Pd3Si2(111) slab (Cmcm, No. 63) by ML-DFT-r2SCAN → work function Φ 4.74 eV
Pd2SrP4(102) slab (Fddd, No. 70) by ML-DFT-r2SCAN → work function Φ 4.14 eV